Estimates for ideal, clean interfaces

compound, theory, remark, result
Rh(001)/Y-terminated aluminium diboride-type YB2(0001) interface, ML-estimated r²SCAN+rVV10, "this method has passed no lab check, and failed one on pairs that react", ideal work of separation (W_sep) 4.73 J m-2
film of PtSb(10-10) [P6_3/mmc] on Na2S(111) [Fm-3m], ML-estimated r²SCAN+rVV10, this method failed a lab check: work of separation, separation work 0.43 J m-2